Surrogate-model predictions for materials that may not exist (not simulated directly):

ML-DFT (r2SCAN) run on TaNbPdAl (P4mm) finished: Fermi-surface rms average of v_F = 4.99 ×10⁵ m/s
ML-DFT (r2SCAN) run on La2Na4SnP3 (P-4m2) finished: Fermi-surface rms average of v_F = 5.64 ×10⁵ m/s